Surrogate-model predictions

compound, space group, system, method, result
monoclinic HfO2, -, Mn on the Hf sublattice adjacent to Fe on the Hf sublattice, ML-predicted HSE06, binding energy (positive if they attract) (Fe_Hf(-2) + Mn_Hf(-3) → Fe_Hf–Mn_Hf(-5)) -1.18 eV
θ-Al2O3, C2/m, nearest-neighbour configuration of the Sn_Al substitutional defect and the Na_Al substitutional defect, ML-HSE06, complex binding energy for total charge 0 0.69 eV
4H-SiC, -, Ga on the Si site next to substitutional In on the C sublattice, ML-predicted HSE06, charge-neutral pair binding energy 1.71 eV
β-Ga2O3, -, C_O-Se_O pair, ML-predicted HSE06, pair binding energy (C_O(+4) + Se_O(+2) → C_O–Se_O(+6)) -1.08 eV
β-Si3N4, -, Ti_Si-Be_i pair, surrogate HSE06, binding energy of the complex formed via Ti_Si(0) + Be_i(0) → Ti_Si–Be_i(0) 1.74 eV